NbRh3/GaAs (110) Schottky junction
functional: ML-r2SCAN with HSE06 band edges
remark: this method failed a lab check
Schottky barrier height for electrons: 0.58 eV

HfRu/In2AsP (001) Schottky junction
functional: ML-r2SCAN with HSE06 band edges
remark: this method failed a lab check
Schottky barrier height for electrons: -0.07 eV

ZrH/AlN (10-10) Schottky junction
functional: ML-r2SCAN with HSE06 band edges
remark: this method failed a lab check
Schottky barrier height for electrons: 2.34 eV

ScCu2Ga/BeTe (110) Schottky junction
functional: ML-r2SCAN with HSE06 band edges
remark: this method failed a lab check
Schottky barrier height for electrons: 1.47 eV